Estimates for ideal, clean interfaces

1. K (110)/LaAlO3 (10−10) stack: ML-estimated r2SCAN+rVV10 (remark: this method failed a lab check: a work of adhesion's change between two substrates) separation work 0.53 J/m2